Estimates, from a fitted model

For each compound: ML-estimated thermal conductivity k [W/(m K)]; ML-estimated compression modulus [GPa]; ML-estimated formation enthalpy [eV per atom]
ZnGeO3: 7.2, 195, -1.94
ZrCe2S5: 1.31, 81, -2.22
Ag2Cs2Nd4Nb2O13: 0.93, 103, -2.85
R-3 InGeY3: 1.56, 68, -0.76
F-43m InSb0.86As0.14: 5.6, 49.3, -0.16
SnZn: 64, 54, -0.02
TaPbS3: 1.11, 52, -0.92
InBaRbTe3: 0.66, 16.8, -1.20
ZrTe1.95Se0.05: 2.58, 30.7, -1.03
ZrCa3Sb5: 6.0, 51, -0.94
I-42d ZnSnP1.7As0.3: 3.74, 69, -0.30
Al2Y3N5: 4.19, 152, -1.71
Zn0.63Cd0.21Be0.04Mg0.12Se: 2.11, 62, -0.88
Cs0.96Ag0.04InSe2: 0.64, 18.5, -1.06
YHO2: 4.89, 103, -2.92
P63/mmc Zr2AsP: 14.7, 134, -1.44